Q: What does ML-r2SCAN and r2SCAN+rVV10 give for Au2 Cu1 P1 S4 (P1)?
A: The electronic permittivity is 8.

Q: What does ML-r²SCAN give for Al2 Be3 Ge1 Mg1 Se5 (P1)?
A: The electronic permittivity by r2SCAN is 6.5.

Task: estimate the ML-r²SCAN result for Cu2 Mg1 S1 Se3 Si1 (Cm).
Answer: electronic permittivity by r2SCAN 6.9

Q: What does ML-r2SCAN and HSE06 give for Br3 Ca2 H3 In2 (Cm)?
A: The electronic permittivity is 4.6.

Q: What does ML-r²SCAN give for C₁₆H₁₃BN₂ (P3m1)?
A: The electronic permittivity is 3.1.

Q: What does ML-r²SCAN give for Al1 Ga1 O8 P2 (C2)?
A: The electronic permittivity is 2.3.

Q: What does ML-r2SCAN+U and HSE06 give for As2 Ga4 O11 (P1̄)?
A: The electronic permittivity is 3.2.

Q: What does ML-HSE give for Bi1 O6 Sr2 Ta1 (C2/m)?
A: The electronic permittivity is 4.7.

Q: What does ML-HSE give for F4 H7 N2 Sc1 (C2/m)?
A: The electronic permittivity is 2.2.

Task: estimate the ML-HSE result for Ge1 Si5 (C2).
Answer: electronic permittivity 12

Q: What does ML-r²SCAN give for Cd1 Cl3 F2 (P1̄)?
A: The electronic permittivity by r2SCAN is 3.1.

Q: What does ML-r2SCAN and r2SCAN+rVV10 give for Cd2 Mg2 Se1 Te3 (C2)?
A: The electronic permittivity is 5.9.

Task: estimate the ML-HSE result for Ba1 O4 Si1 Zn1 (P6₃).
Answer: electronic permittivity 2.9

Q: What does ML-r2SCANh give for ScAlTeO6 (P312)?
A: The electronic permittivity is 3.6.

Q: What does ML-r²SCAN give for C₁₀H₁₀Cl₂N₂O₈ (P2₁/c)?
A: The electronic permittivity by r2SCAN is 2.9.

Task: estimate the ML-HSE result for F6 In1 Na1 Pb1 (P4₂nm).
Answer: electronic permittivity 2.3

Task: estimate the ML-HSE result for SrZnF4 (I41/a).
Answer: electronic permittivity 2.1

Q: What does ML-HSE give for N7 Na1 P4 (C2/c)?
A: The electronic permittivity is 3.7.

Q: What does ML-HSE give for Pb2Ta2O7 (Cmc21)?
A: The electronic permittivity is 5.1.

Q: What does ML-HSE give for N4 Sn3 (P4̄3m)?
A: The electronic permittivity is 6.6.

Q: What does ML-r²SCAN give for Br1 Cl1 Ge2 Si2 (P1̄)?
A: The electronic permittivity is 7.7.

Task: estimate the ML-r²SCAN result for Bi4 La2 O9 (C2).
Answer: electronic permittivity 5.6

Q: What does ML-HSE give for Cu1 O12 Sr4 W2 Y1 (P4/mmm)?
A: The electronic permittivity is 4.5.

Task: estimate the ML-r2SCAN+U and HSE06 result for MgSnGeO4 (Pnma).
Answer: electronic permittivity 3.9